Estimates, from a fitted model

For each compound: ML-estimated shear modulus [GPa]; ML-estimated formation enthalpy [eV/atom]
TaNbV | 48.9 -0.06
Ta0.99V0.01C0.94 | 220 -0.74
CoNiW | 113 -0.04
Cs0.31Rb1.69 (Im-3m, no. 229) | 0.80 -0.01
CdCuBSe3 | 25.2 -0.39
Li2ScB6N3 | 88 -0.83
TiZnPd2S2 | 38.2 -0.86
GaNb | 82 -0.39
BaMn(TaO4)2 | 75 -2.92
Pd4Sb9.21Sn2.79 | 29.3 -0.33
Fe0.4Mn0.6F2 | 33.1 -2.76
TaCu | 67 0.01
KIr5 | 101 0.03
Ir3Sn4 (C2/m, no. 12) | 60 -0.31
Er0.2Y0.8Mn2Si2 (I4/mmm, no. 139) | 78 -0.58
Nd2SrAl2S7 | 32.1 -2.01